Machine-learning estimates for known or invented materials

- Ca4AuPb3 in Pmm2, No. 25, (001) surface plane: ML-r²SCAN E_ads(Cl) from r2SCAN -2.52 eV
- TaAgAl in Amm2, No. 38, (100) surface plane: ML-RPBE E_ads(O) from RPBE -0.98 eV
- Au2TaAl in P4mm, No. 99, (210) surface plane: ML-RPBE adsorption energy of CO calculated with the RPBE functional -1.41 eV
- PbTe3O7 in P21/m, (10-4) surface: an ML model of the study of adsorption in HSE06+D4 (starting from r2SCAN's structures) ΔE_ads(OH) at the HSE06-D4 level 1.92 eV
- Sr7PbS8 in P4/mmm, No. 123, (100) surface plane: an ML model of the study of adsorption in HSE06+D4 (starting from r2SCAN+rVV10's structures) ΔE_ads(CO) at the HSE06-D4 level -0.35 eV
- Sc2InSn in P4/mmm, No. 123, (110) surface plane: ML-r²SCAN r²SCAN adsorption energy of CH3 0.40 eV
- ScCo4Ga8 in I4/mmm, No. 139, (110) surface plane: ML-RPBE adsorption energy of OH calculated with the RPBE functional -0.63 eV
- Sc10GaSb2S6 in P4mm, No. 99, (103) surface plane: an ML model of the study of adsorption in HSE06 (starting from r2SCAN's structures) adsorption energy E_ads of OH calculated with the HSE06 hybrid functional -1.65 eV
- Yb2AlGe3 in Pnma, No. 62, (001) surface plane: ML-r²SCAN E_ads(O) from r2SCAN -1.39 eV
- Rb2SiSe4 in C2/m, (11-1) surface: an ML model of the study of adsorption in HSE06+D4 (starting from r2SCAN's structures) adsorption energy of carbon from HSE06 with the D4 dispersion correction 4.71 eV
- InAuGe in F-43m, No. 216, (100) surface plane: ML-r²SCAN r²SCAN adsorption energy of OOH 3.39 eV
- LaYPd3 in Cmcm, (010) surface: an ML model of the study of adsorption in HSE06+D4 (starting from r2SCAN's structures) adsorption energy of hydrogen from HSE06 with the D4 dispersion correction -0.61 eV
- C8H20NiO4P2S4 in P21/c, (001) surface: ML-BEEF-vdW, on RPBE's structures H adsorption energy (BEEF-vdW) 0.52 eV
- ordered ZrNiGa1.5Al3.5 in I4mm, No. 107, (001) surface plane: ML-RPBE E_ads(H) from RPBE -0.09 eV
- TaNbRhPt in Pmmm, No. 47, (100) surface plane: an ML model of the study of adsorption in HSE06+D4 (starting from r2SCAN's structures) ΔE_ads(CO) at the HSE06-D4 level -2.50 eV
- Sn3S2 in R32, No. 155, (10-11) surface plane: an ML model of the study of adsorption in HSE06+D4 (starting from r2SCAN's structures) adsorption energy of hydrogen from HSE06 with the D4 dispersion correction 0.34 eV
- ordered Rb0.25Li0.75Ni2CoO4 in Cmmm, No. 65, (012) surface plane: ML-RPBE E_ads(O) from RPBE 1.79 eV
- Y2Ti3C4 in C2/m, No. 12, (001) surface plane: ML-BEEF-vdW, on RPBE's structures Cl adsorption energy (BEEF-vdW) -3.23 eV
- X1-Lu2SiO5, (102) surface plane: ML-RPBE adsorption energy of CO calculated with the RPBE functional -0.37 eV
- Ti14In2Ge3W3N20 in P4mm, No. 99, (110) surface plane: an ML model of the study of adsorption in HSE06+D4 (starting from r2SCAN's structures) adsorption energy of hydrogen from HSE06 with the D4 dispersion correction -1.02 eV
- Hf2O(PO4)2 in C2/m, No. 12, (10-1) surface plane: ML-r²SCAN E_ads(H) from r2SCAN 1.73 eV
- Gd2NCl3 in Pbcn, (100) surface: ML-RPBE E_ads(C) from RPBE 4.80 eV
- Si3Ta in Cmcm, No. 63, (010) surface plane: ML-r²SCAN E_ads(S) from r2SCAN -1.38 eV
- Pd3Pb in Pmmn, No. 59, (001) surface plane: ML-BEEF-vdW, on RPBE's structures H adsorption energy (BEEF-vdW) -0.38 eV
- ordered Na0.5Li0.5Te0.5Se1.5 in P21/m, No. 11, (010) surface plane: an ML model of the study of adsorption in HSE06 (starting from r2SCAN's structures) energy of oxygen adsorption with the Heyd–Scuseria–Ernzerhof (HSE06) functional 1.81 eV
- HfAlC2 in R-3m, No. 166, (0001) surface plane: ML-r²SCAN E_ads(N) from r2SCAN -0.49 eV
- PdBi3 in R-3m, (02-21) surface: ML-RPBE adsorption energy of CO calculated with the RPBE functional -0.31 eV
- Ti3Nb2WB4 in Amm2, (122) surface: an ML model of the study of adsorption in HSE06+D4 (starting from r2SCAN's structures) ΔE_ads(CO) at the HSE06-D4 level -3.32 eV
- Bi2Ir5GaC2 in P4/mbm, (001) surface: ML-RPBE E_ads(H) from RPBE -0.20 eV
- Ir2SiGe2 in P-3m1, (0001) surface: an ML model of the study of adsorption in HSE06 (starting from r2SCAN's structures) energy of sulfur adsorption with the Heyd–Scuseria–Ernzerhof (HSE06) functional 0.00 eV
- Ta2C in P-3m1, No. 164, (01-11) surface plane: ML-r²SCAN E_ads(Cl) from r2SCAN -2.73 eV
- Sr3Ti2Mn2Sn2Hg2 in C2/m, No. 12, (50-1) surface plane: ML-RPBE E_ads(H) from RPBE -0.58 eV